Estimated by a model fitted to DFT

Formula; Space group; System; Method; Result
zinc-blende SiGe; F-43m; Nb on Ge's site next to interstitial F, an ordered alloy; surrogate hybrid DFT (HSE06); binding energy (positive if they attract) (Nb_Ge(+1) + F_i(-1) → Nb_Ge–F_i(0)) 0.87 eV
orthorhombic disilicon dinitride oxide; Cmc2₁; manganese interstitial migration, orthorhombic, q=0; ML-DFT (r2SCAN); migration barrier 0.41 eV
β-Ga2O3; C2/m; vacancy of Ga next to a vacancy of Ga; ML-hybrid DFT (HSE06); binding energy (positive if they attract) (between neutral defects) 1.65 eV
wurtzite GaN; P63mc; Cl on N's site next to Ge on Ga's site; surrogate hybrid DFT (HSE06); binding energy (positive if they attract) (Cl_N(0) + Ge_Ga(+1) → Cl_N–Ge_Ga(+1)) 0.55 eV
hexagonal boron nitride; -; Ta_B–Fe_B complex; ML-predicted hybrid DFT (HSE06); binding energy (positive if they attract) (between neutral defects) 1.81 eV
C-type scandium oxide; -; V_O–S_O complex; ML-hybrid DFT (HSE06); binding energy (positive if they attract) (S_O(0) + v_O(+2) → S_O–v_O(+2)) 0.9 eV
wurtzite zinc oxide; -; Kᵢ–Cᵢ complex; ML-predicted hybrid DFT (HSE06); binding energy (positive if they attract) (C_i(+1) + K_i(+1) → C_i–K_i(+2)) -0.23 eV
β-silicon nitride; -; S_N–O_N complex; estimated hybrid DFT (HSE06); binding energy (positive if they attract) (Fermi level at mid-gap) -0.46 eV